This document contains no calculations or measurements, only machine-learned estimates of what each named method would give. Some random noise has been added.

We consider the interface between Co(0001) and ZrO2(001) (tetragonal zirconia structure) containing C at an areal density of 11.6 nm^-2 (remark: not checked against measurements), for which the estimated r2SCAN interfacial work of separation (both surfaces relaxed, impurity retained by the one that binds it more strongly) is 0.64 J/m2.
With the estimated r2SCAN functional, the film-substrate work of separation (including relaxation, with the impurity remaining on the surface where it is more stable) for Al(001) on Al2O3(0001) (corundum structure) with an amount of S equivalent to 1 ML trapped beneath the film (remark: not checked against measurements) works out to 0.87 J/m2.
For the dopant segregation energy (best interface site relative to the semiconductor interior, negative if the interface is preferred) for an interstitial B atom at the interface of TaGe2 (CrSi2 type) on Si(110) (remark: an idealized interface), the estimated r2SCAN value is -4.1 eV.
The table lists the estimated r2SCAN dopant segregation energy for an interface between LaGa2 (relaxed from COD 8101139) and Si(001) containing one Mg atom in place of a host Si atom (remark: an idealized interface) as -3.1 eV.
For W occupying one Ge site with the Ru-on-Ge substitution as its nearest neighbour in SiGe (F-43m), the pair binding strength (energy by which the neutral pair lies below its separate neutral constituents) expected from estimated HSE06 is 0.2 eV.
